Calculated results with some random noise added

monoclinic HfO2 [P21/c], carbon on the oxygen site next to an oxygen vacancy (C_O–V_O) by approximate DFT-HSE06 => binding energy Eb (C_O′′ + V_O^• -> (C_O-V_O)′, energy cost of separating the pair) 1.19 eV
hexagonal GaN, cadmium on the gallium site next to fluorine on the nitrogen site (Cd_Ga–F_N) by approximate DFT-HSE06 => binding energy Eb (neutral pair from neutral constituents, energy cost of separating the pair) 3.38 eV
baddeleyite (ZrO2), chlorine on the oxygen site next to tantalum on the zirconium site (Cl_O–Ta_Zr) by approximate DFT-HSE06 => binding energy Eb (Cl_O′ + Ta_Zr^× + e⁻ -> (Cl_O-Ta_Zr)′′, energy cost of separating the pair) 0.85 eV